Note: every value here is a machine-learned estimate of the named method's result; none was calculated or measured. Some random noise has been added.

Estimated dopant segregation energy for the Ni3Ge (Cu3Au type)/Si(110) heterointerface hosting a substitutional Te atom (remark: an idealized interface) (ML-DFT-r2SCAN): -1.8 eV.
Entry for a pair made of Si on the Se site and Cu in an interstitial position in 2H-tungsten(IV) selenide: ML-DFT-HSE06 Eb for neutral pair from neutral constituents (energy released on pairing) = 1.7 eV.
The predicted binding energy E_b (energy cost of separating the pair) for neutral defects for the (Taᵢ–Agᵢ) defect complex in ZnTe (F4̄3m), using ML-DFT-HSE06, is about 0.5 eV.
ML-DFT-r2SCAN puts the interface segregation energy for a single Ni interstitial where CuSe2 (relaxed from COD 4105298) meets Ge(111) (remark: an idealized interface) at about -0.9 eV.
Modelling RuO2(100) coated with Cu(111), with 0.45 ML of Cl at the boundary (remark: not checked against measurements) with ML-DFT-r2SCAN, one finds that the relaxed separation work is about 0.09 J m⁻².
The value we adopt for the ML-DFT-HSE06 complex binding energy for neutral pair from neutral constituents (isolated defects minus complex) of B on Ge's site next to Nb on Ge's site in diamond-cubic Ge (Fd-3m) is about 1.5 eV.
For the work of separation (relaxed, with the impurity staying on whichever surface gives the lower energy) for RuAl(110) on Mg-ended KMgF3(001) with Cl at a coverage of 1/3 ML trapped beneath the film (remark: not checked against measurements), the ML-DFT-r2SCAN value is 0.1 J m⁻².
ML-DFT-HSE06 | a molybdenum interstitial neighboring beryllium at the yttrium position in cubic Y2O3 | complex binding energy (positive if bound) for neutral pair from neutral constituents | 5.01 eV
This section concerns the Cr(110)/Zr-ended SrZrO3(101) interface with Ti at 10.4 atoms per nm² (remark: not checked against measurements), whose relaxed film-substrate work of separation in ML-DFT-r2SCAN is 1.98 J m⁻².
For reference, the ML-r2SCAN+rVV10 interfacial work of separation (both surfaces relaxed, impurity retained by the one that binds it more strongly) for an overlayer of Ru(0001) on BiOCl(001) with 1/2 ML of Mg at the buried interface (remark: this method failed a lab check: a work of adhesion's change between two substrates) is about 1.0 J m⁻².
The relaxed work of separation (cost per unit area of detaching the film, with the impurity on the more favourable face) obtained with ML-DFT-r2SCAN for Ru(0001) in contact with baddeleyite-structured HfO2(111) across an interface containing 2.1 atoms/nm² of N (remark: not checked against measurements) is 0.81 J m⁻².
According to ML-DFT-HSE06, the full dissociation energy (cost of separating the cluster into a vacancy and individual dopants, all neutral) for a cluster of one As and two N substituted next to a vacancy in diamond-cubic germanium equals 4.95 eV.
